Machine-learning estimates, not calculations

Crystal & Functional & Remark & Result \\
\hline
Sr (111)/Ti-terminated Ti2SnC (0001) interface & ML-estimated r2SCAN+rVV10 & this method has passed no lab check, and failed one on pairs that react & reversible work per unit area to separate the interface into two free surfaces 1.76 J/m² \\
TaN (11-20) (P-6m2) deposited on Na2Te (111) & ML-estimated r2SCAN+rVV10 & this method failed a lab check: work of separation & work per unit area to separate the interface into two free surfaces 1.01 J/m² \\
CuGaSe2 (101) deposited on InGaO3 (11-20) & ML-estimated r2SCAN+rVV10 & - & work per unit area to separate the interface into two free surfaces 1.07 J/m² \\
LuMg (100) deposited on LiI (110) & ML-estimated r2SCAN+rVV10 & this method failed a lab check: work of separation & work per unit area to separate the interface into two free surfaces 0.7 J/m² \\
AgScO2 (0001) deposited on KLaS2 (0001) & ML-estimated r2SCAN+rVV10 & - & work per unit area to separate the interface into two free surfaces 1.67 J/m² \\
Pnma Ir3Si4(100) on Fm-3m LaS(100) & ML-estimated r2SCAN+rVV10 & - & work per unit area to separate the interface into two free surfaces 1.76 J/m² \\
Ce(111) on Si-ended La2SiO5(010) (X1 oxyorthosilicate structure) & ML-estimated r2SCAN+rVV10 & this method failed a lab check: a work of adhesion's change between two substrates & reversible work per unit area to separate the interface into two free surfaces 1.28 J/m² \\
Pm-3n W(110) on P63/mmc AgCoO2(10-10) & ML-estimated r2SCAN+rVV10 & this method failed a lab check: work of separation & work per unit area to separate the interface into two free surfaces 2.95 J/m² \\